{"formula": "cubic FeNi3(111)/trigonal SrZn2P2(0001)", "xc": "ML-r2SCAN+rVV10 with HSE06 band edges", "remark": "this method failed a lab check", "φBn [eV]": 0.53}
{"formula": "Nb in the Al matrix (T = 550 K)", "xc": "ML-r2SCAN", "grain-boundary segregation free energy ΔG_seg [eV]": -0.38}
{"formula": "film of orthorhombic Zn2SnO4(101) [spinel (111)] on orthorhombic SiS2(110)", "xc": "ML-r2SCAN+rVV10 with HSE06 band edges", "valence band step from SiS2 to Zn2SnO4 [eV]": 1.45}
{"formula": "P63/mmc Ru(10-11) on P6/mmm Li3N(10-10)", "xc": "ML-r2SCAN+rVV10 with HSE06 band edges", "remark": "this method failed a lab check", "φBn [eV]": 0.28}
{"formula": "P6/mmm ScB2(0001) on Pm-3m SrZrO3(100)", "xc": "ML-r2SCAN+rVV10", "remark": "this method failed a lab check", "ideal work of separation (W_sep) [J/m2]": 2.20}
{"formula": "Y5S4", "sg": "R-3m", "xc": "ML-r2SCAN+rVV10", "remark": "without LO-TO splitting", "top zone-centre optical mode [cm^-1]": 316}
{"formula": "Nb3N2(001)", "sg": "C2/m", "xc": "ML-r2SCAN", "work function Φ [eV]": 3.56}
{"formula": "AlB2-type YSi2(10-10)/cubic SrF2(110), fit 2", "xc": "ML-r2SCAN+rVV10 with HSE06 band edges", "remark": "this method failed a lab check", "φBn [eV]": 3.01}